## Mg5N7SrTaTh (space group P-1, No. 2)
ML-r2SCAN results
mean κ_lat at room temperature with no phonon–isotope scattering (r2SCAN phonon BTE): 4 W/mK

## As3OSr3Ta (space group Pnma, No. 62), 300 K
ML-r2SCAN results
κL (isotopically pure): 3 W/mK

## NaFeCu2O6 (sodium iron copper oxide) (space group C2/c, No. 15), 300 K
ML-r2SCAN+U results
κL (isotopically pure): 6 W/mK

## CaGe2O7Ti (space group C2, No. 5), 300 K
ML-r2SCAN results
κL (isotopically pure): 2.7 W/mK